These calculated values have been blurred a little, so none is exact

monoclinic HfO2 (space group P21/c), Ca on Hf's site next to interstitial F by approximate HSE (remark: Ca_Hf–F_i(-1) can rearrange into a lower defect; the host may rearrange around Ca_Hf–F_i(-1); Ca_Hf–F_i can rearrange into a lower defect; the host may rearrange around Ca_Hf(0); the host may rearrange around F_i(0); F_i can rearrange into a lower defect) -> pair binding energy (neutral pair from neutral constituents, > 0 is attractive) 0.98 eV